Machine-learning estimates, not calculations

| Compound | Space group | Case | Theory | Result |
|---|---|---|---|---|
| InGaZnO4 (indium gallium zinc oxide) | P2/m, no. 10 | Si substitutional on Ga neighboring an Y substitutional on In, an ordered alloy | ML-predicted DFT-HSE06 | complex binding energy for (Si_Ga–Y_In)^1+ from Si_Ga^1+ + Y_In^0 (energy released on pairing) 0.11 eV |
| beta-gallia | C2/m, no. 12 | Na substitutional on Ga neighboring N at an interstitial site | ML-estimated DFT-HSE06 | complex binding energy for (Na_Ga–N_i)^2- from Na_Ga^2- + N_i^0 (energy released on pairing) 0.35 eV |
| C | Fd-3m | interstitial Be next to interstitial Ni | ML-estimated DFT-HSE06 | complex binding energy for EF at the CBM (energy released on pairing) 1.41 eV |
| AlN (aluminium nitride) | - | Ti substitutional on Al neighboring Be at an interstitial site | estimated DFT-HSE06 | complex binding energy for neutral pair from neutral constituents (energy released on pairing) 0.89 eV |
| MgO (magnesium monoxide) | - | N substitutional on O neighboring C at an interstitial site | surrogate DFT-HSE06 | complex binding energy for (N_O–C_i)^1+ from N_O^0 + C_i^1+ (energy released on pairing) 3.11 eV |
| wurtzite GaN | P63mc | Y on Ga's site next to interstitial N | surrogate DFT-HSE06 | complex binding energy for neutral pair from neutral constituents (energy released on pairing) 0.32 eV |
| ferroelectric orthorhombic hafnium dioxide | - | Cu substitutional on Hf neighboring a vacant O site | ML-DFT-HSE06 | complex binding energy for (Cu_Hf–Va_O)^5- from Cu_Hf^3- + Va_O^2- (energy released on pairing) 0.4 eV |
| 4H-SiC | P63mc | C on Si's site next to Pt on Si's site | ML-DFT-HSE06 | complex binding energy for (C_Si–Pt_Si)^2- from C_Si^0 + Pt_Si^2- (energy released on pairing) 0.2 eV |
| ZrSiO4 | I41/amd | Cd on Si's site next to interstitial Na | ML-predicted DFT-HSE06 | complex binding energy for neutral pair from neutral constituents (energy released on pairing) 5.71 eV |
| anatase titanium(IV) oxide | - | C at an interstitial site neighboring a Ti interstitial | ML-DFT-HSE06 | complex binding energy for (C_i–Ti_i)^4+ from C_i^1+ + Ti_i^3+ (energy released on pairing) 0.29 eV |
| bixbyite In2O3 | Ia-3 | W on In's site next to W on In's site | surrogate DFT-HSE06 | complex binding energy for (W_In–W_In)^6+ from W_In^3+ + W_In^3+ (energy released on pairing) -2.49 eV |
| Ge (germanium) | - | B on a lattice site neighboring Zn on a lattice site | estimated DFT-HSE06 | complex binding energy for (B_Ge–Zn_Ge)^3- from B_Ge^1- + Zn_Ge^2- (energy released on pairing) -0.6 eV |
| alpha-aluminium oxide | R-3c, no. 167 | aluminum divacancy | ML-predicted DFT-HSE06 | complex binding energy for (Va_Al–Va_Al)^0 from Va_Al^0 + Va_Al^0 (energy released on pairing) 1.46 eV |
| zinc-blende Si0.5Ge0.5 | F-43m, no. 216 | Sn substitutional on Ge neighboring a vacant Si site, an ordered alloy | ML-predicted DFT-HSE06 | complex binding energy for (Sn_Ge–Va_Si)^1- from Sn_Ge^0 + Va_Si^1- (energy released on pairing) 0.71 eV |
| rutile SnO2 | P42/mnm | Cu on Sn's site next to Te on O's site | ML-estimated DFT-HSE06 | complex binding energy for (Cu_Sn–Te_O)^2- from Cu_Sn^2- + Te_O^0 (energy released on pairing) 1.81 eV |
| GaAs (gallium monoarsenide) | - | Br substitutional on As neighboring a Ga-on-As antisite | surrogate DFT-HSE06 | complex binding energy for (Br_As–Ga_As)^0 from Br_As^2+ + Ga_As^2- (energy released on pairing) 1.14 eV |
| ordered Hf0.5Zr0.5O2 | Pc, no. 7 | Sr substitutional on Hf neighboring a Zn substitutional on Zr, an ordered alloy | ML-predicted DFT-HSE06 | complex binding energy for Fermi level at the host's own trapped hole's level (energy released on pairing) 0.85 eV |
| GaSb (gallium(III) antimonide) | - | H at an interstitial site neighboring Na at an interstitial site | ML-predicted DFT-HSE06 | complex binding energy for (H_i–Na_i)^0 from H_i^1- + Na_i^1+ (energy released on pairing) 0.67 eV |
| 2H-molybdenum(IV) sulfide | P63/mmc, no. 194 | Cl at an interstitial site neighboring Co at an interstitial site | ML-predicted DFT-HSE06 | complex binding energy for (Cl_i–Co_i)^0 from Cl_i^1- + Co_i^1+ (energy released on pairing) 0.77 eV |
| 2H-WS2 | P63/mmc | F on S's site next to a vacancy of S | estimated DFT-HSE06 | complex binding energy for (F_S–Va_S)^1+ from F_S^1+ + Va_S^0 (energy released on pairing) 0.08 eV |
| CuAu-I ordered In0.5Ga0.5As | - | O substitutional on As neighboring Cl at an interstitial site, an ordered alloy | surrogate DFT-HSE06 | complex binding energy for (O_As–Cl_i)^0 from O_As^1+ + Cl_i^1- (energy released on pairing) 1.33 eV |
| InP (indium monophosphide) | - | Ga substitutional on P neighboring a Na substitutional on In | ML-predicted DFT-HSE06 | complex binding energy for EF at the VBM (energy released on pairing) 2.75 eV |
| Si (elemental silicon) | - | In on a lattice site neighboring Zn on a lattice site | ML-DFT-HSE06 | complex binding energy for (In_Si–Zn_Si)^1- from In_Si^1- + Zn_Si^0 (energy released on pairing) 1.09 eV |
| β-Si3N4 | P63/m | Hf on Si's site next to Se on N's site | ML-DFT-HSE06 | complex binding energy for (Hf_Si–Se_N)^2- from Hf_Si^1- + Se_N^1- (energy released on pairing) 0.64 eV |
| Si2N2O (disilicon dinitride oxide) | Cmc21, no. 36 | P substitutional on Si neighboring a S substitutional on O | ML-DFT-HSE06 | complex binding energy for EF at midgap (energy released on pairing) 0.5 eV |
| m-zirconium oxide | - | Co at an interstitial site neighboring Co at an interstitial site | estimated DFT-HSE06 | complex binding energy for (Co_i–Co_i)^0 from Co_i^0 + Co_i^0 (energy released on pairing) 0.4 eV |
| rutile germanium oxide | P42/mnm, no. 136 | Be substitutional on Ge neighboring Fe at an interstitial site | ML-predicted DFT-HSE06 | complex binding energy for (Be_Ge–Fe_i)^0 from Be_Ge^2- + Fe_i^2+ (energy released on pairing) 3.01 eV |
| hafnon (hafnium(IV) silicate) | - | Mg substitutional on Hf neighboring an Y substitutional on Hf | ML-predicted DFT-HSE06 | complex binding energy for EF at the CBM (energy released on pairing) -0.6 eV |
| sphalerite (zinc(II) sulfide) | - | Sb substitutional on Zn neighboring C at an interstitial site | ML-DFT-HSE06 | complex binding energy for (Sb_Zn–C_i)^2+ from Sb_Zn^1+ + C_i^1+ (energy released on pairing) -0.19 eV |